At the ML-r²SCAN level, the Cu-Zr compound CuZr2 (Fm-3m) shows a vibrational free energy (100 K) of 19.1 meV/atom.

At the ML-r²SCAN level, ZnNi6SbO9F (I222) shows a total infrared intensity of 8891 km/mol.

According to ML-r²SCAN shifted to the HSE06 gap, Si10C9 (C222) has an efficiency of an ideal solar cell 0.5 μm thick by direct absorption of 2.0 %.

According to ML-r²SCAN, Nb3V2FeO12 (P21) (at 300 K) has a lattice thermal conductivity (c) of 3.6 W/(m K).

According to ML-r²SCAN, YbZn2Nb6O11 (P-3m1) has a cohesive energy of 6.22 eV/atom.

According to ML-r²SCAN, the lanthanum indium titanium oxide La3In5TiO14 (P321) has a gap slope with pressure of 29 meV/GPa.

According to ML-r²SCAN, the titanium zinc carbide Ti4Zn2C (Cmc21) has an interband ε2 (3 eV) of 13.1.

At the ML-r²SCAN level, the hafnium manganese iron silicide HfMnFeSi2 (C2) shows a spin polarisation at Fermi level of -12 %.

According to ML-r²SCAN, the calcium aluminum germanide CaAl3Ge (I4mm) has an interband ε2 (1.5 eV) of 20.2.

At the ML-r²SCAN level, Rh8B2As (C2/m) shows an interband ε2 (0.75 eV) of 85.

According to ML-r²SCAN, the calcium cadmium oxide CaCd4O5 (I4/m) has an electron polaron mass of 0.231 m_e.

At the ML-r²SCAN level, the (103) surface of copper magnesium aluminum telluride CuMg2AlTe4 (I-42m) shows a predicted gap at face of 1.59 eV.

At the ML-r²SCAN level, the lanthanum rhodium antimonide LaRh2Sb (Pnma) shows a least unscreened plasma energy over polarisations of 2.06 eV.

At the ML-r²SCAN level, SrIn2ZrF8 (P2/m) shows a distance to the next conduction band of 0.99 eV.

At the ML-r²SCAN level, the calcium silver gold germanide Ca3AgAu6Ge4 (Imm2) shows a sunlight absorbed by an opaque piece of 42.8 %.

At the ML-r²SCAN+rVV10 level, Ta21As41Te38 glass (at.%) (remark: a learned potential made the glass) shows a mean coordination of 4.2.